* PtGaO3 in P1: ML-r2SCAN+U m_h* 2.7 mₑ
* Eu3Dy2Si3 in I422: ML-r²SCAN K_0 51 GPa
* Se-Te-As-Sb glass (33 at.% Te, 19 at.% As and 14 at.% Sb, balance Se): an ML model of a learned potential mass density ρ_m 5.2 g/cm^3
* film of tetragonal TaP(101) on rhombohedral CdCl₂(0001): ML-r2SCAN+rVV10 with HSE06 band edges (remark: this method failed a lab check) Schottky barrier to the conduction band 0.5 eV
* FeCuLuBaO₅ in P4mm: ML-r2SCAN+U and HSE06 static dielectric constant 17
* largely disordered BeFe on amorphous ZrO2: ML-r²SCAN (remark: a learned potential made the glass; this method failed a lab check) effective work function (EWF) 3.9 eV
* Nb₆C₃N in R3: ML-r²SCAN estimated E_g 0.0 eV
* Fe₃Na₃Te₂O₁₂ in Ia3̄d: ML-r2SCAN+rVV10 m_e* 1.1 mₑ